At the ML-r2SCAN+rVV10 level, amorphous HfAgSe (atomic ratio Hf:Ag:Se = 89:5:6) (remark: a learned potential made the glass) shows a formation energy per atom (E_form) of -0.02 eV per atom. At the ML-r2SCAN+rVV10 level, amorphous TiSiCN (atomic ratio Ti:Si:C:N = 21:63:12:4, 2.080 g/cc) (remark: a learned potential made the glass) shows a formation energy per atom (E_form) of -0.02 eV per atom. According to ML-r2SCAN+rVV10, amorphous Al24.9B8.2Si5.8O61.2 (remark: a learned potential made the glass) has a formation energy per atom (E_form) of -3.02 eV per atom. According to ML-r2SCAN+rVV10, amorphous B–Hf–O–N (29.2 at.% B, 10.8 at.% Hf, 49.2 at.% O and 10.8 at.% N) (remark: a learned potential made the glass) has a formation energy per atom (E_form) of -2.53 eV per atom. According to ML-r2SCAN+rVV10, amorphous Si18.6Y12.7Li8.3O60.4 (remark: a learned potential made the glass) has a formation energy per atom (E_form) of -3.22 eV per atom. According to ML-r2SCAN+rVV10, amorphous Zn37.9In5.2Si3.7O53.2 (remark: a learned potential made the glass) has a formation energy per atom (E_form) of -1.73 eV per atom. According to ML-r2SCAN+rVV10, amorphous Si16.7La6.7Nb6.7Hf3.3O66.7 (remark: a learned potential made the glass) has a formation energy per atom (E_form) of -3.19 eV per atom. At the ML-r2SCAN+rVV10 level, amorphous SbSeS (atomic ratio Sb:Se:S = 21:45:34) (remark: a learned potential made the glass) shows a formation energy per atom (E_form) of -0.03 eV per atom. According to ML-r2SCAN+rVV10, amorphous Hf–La–O–N (34 at.% Hf, 2.6 at.% La, 47 at.% O and 16.5 at.% N) (remark: a learned potential made the glass) has a formation energy per atom (E_form) of -3.19 eV per atom. At the ML-r2SCAN+rVV10 level, amorphous Si24As7Te69 (remark: a learned potential made the glass) shows a formation energy per atom (E_form) of 0.05 eV per atom. At the ML-r2SCAN+rVV10 level, amorphous Sn76Sb20Fe4 oxide (remark: a learned potential made the glass) shows a formation energy per atom (E_form) of -1.70 eV per atom. At the ML-r2SCAN+rVV10 level, amorphous GeSbTe (atomic ratio Ge:Sb:Te = 22:12:66) (remark: a learned potential made the glass) shows a formation energy per atom (E_form) of 0.05 eV per atom. At the ML-r2SCAN+rVV10 level, amorphous AgSeS (atomic ratio Ag:Se:S = 61:33:6) (remark: a learned potential made the glass) shows a formation energy per atom (E_form) of -0.05 eV per atom. According to ML-r2SCAN+rVV10, amorphous Ti22Si11.3O66.7 (remark: a learned potential made the glass) has a formation energy per atom (E_form) of -3.16 eV per atom. According to ML-r2SCAN+rVV10, amorphous Ga14.7Sn13.2Si7.9O64.2 (remark: a learned potential made the glass) has a formation energy per atom (E_form) of -2.08 eV per atom. According to ML-r2SCAN+rVV10, amorphous Ge54Al29Ti17 oxide (remark: a learned potential made the glass) has a formation energy per atom (E_form) of -2.36 eV per atom. At the ML-r2SCAN+rVV10 level, amorphous SiBOH (atomic ratio Si:B:O:H = 14:46:4:36, 2.177 g/cc) (remark: a learned potential made the glass) shows a formation energy per atom (E_form) of 0.00 eV per atom. At the ML-r2SCAN+rVV10 level, amorphous Al21.6Bi15.6B2.8O60 (remark: a learned potential made the glass) shows a formation energy per atom (E_form) of -2.41 eV per atom. According to ML-r2SCAN+rVV10, amorphous Hf–Si–O–N (25.7 at.% Hf, 9.5 at.% Si, 53.8 at.% O and 11 at.% N) (remark: a learned potential made the glass) has a formation energy per atom (E_form) of -3.14 eV per atom. According to ML-r2SCAN+rVV10, amorphous LaN (atomic ratio La:N = 51:49, 2.895 g/cc) (remark: a learned potential made the glass) has a formation energy per atom (E_form) of -1.30 eV per atom. According to ML-r2SCAN+rVV10, amorphous GaGeSbTe (atomic ratio Ga:Ge:Sb:Te = 7:32:20:41) (remark: a learned potential made the glass) has a formation energy per atom (E_form) of 0.03 eV per atom. At the ML-r2SCAN level, WC glass (atomic ratio W:C = 86:14) (remark: a learned potential made the glass) shows a formation energy per atom (E_form) of 0.34 eV per atom. According to ML-r2SCAN+rVV10, amorphous S93P7 oxynitride with 19% N (remark: a learned potential made the glass) has a formation energy per atom (E_form) of -1.47 eV per atom. According to ML-r2SCAN+rVV10, amorphous Si48Sr26B18Mg8 oxynitride with 42% N (remark: a learned potential made the glass) has a formation energy per atom (E_form) of -2.22 eV per atom.